- CuZn(110) on top of LaOBr(001): ML-r²SCAN+rVV10 (remark: this method failed a lab check) interfacial work of separation 0.27 J/m²